film of ZrGe2 (021) (Cmcm) on OsP2 (010) (Pnnm) / ML-r2SCAN+rVV10 with HSE06 band edges (remark: this method failed a lab check) / electron barrier: 0.1 eV
Fd-3m LaMg2(110) on C2/c LuNbO4(110) / ML-r2SCAN+rVV10 with HSE06 band edges (remark: this method failed a lab check) / electron barrier: 0.7 eV